ML estimates for materials that may not exist.

With ML-r2SCAN, we obtain for Rh4 Sb1 Sn1 (Cmcm) (remark: probably metallic, and in good metals electrons carry most of the heat) a lower limit of lattice thermal conductivity of 0.9 W/(m·K).
Calculations on Ca2MnSb2 (Cmc21) with ML-r2SCAN yield a lower limit of lattice thermal conductivity of 0.49 W/(m·K).
Calculations on BaGa2Te4 (P4/nbm) with ML-r2SCAN+rVV10 yield a lower limit of lattice thermal conductivity of 0.33 W/(m·K).
With ML-r2SCAN+rVV10, we obtain for Ag2 Al1 Se4 Sn1 (I-4) (remark: probably metallic, and in good metals electrons carry most of the heat) a lower limit of lattice thermal conductivity of 0.34 W/(m·K).